Properties predicted by machine learning for materials that may not exist (not first-principles results)

Sn3Re2Sb (001) (P4/mmm, #123) by ML-RPBE → RPBE ΔE_ads(*H) 0.0 eV
TiSnO4 (I4_1md, #109), Mn substitutional on Sn by ML-r²SCAN with HSE06 band edges (remark: further charges may be stable) → trap level E_t − E_v (1-/0) 2.5 eV